Machine-learning estimates, not calculations

ML-estimated HSE06 predicts that N on the O sublattice as a nearest neighbour of N on the O sublattice in polar orthorhombic HfO2 (remark: shallow levels aren't counted) has a transition level above valence band (+1/-2) of 2.72 eV.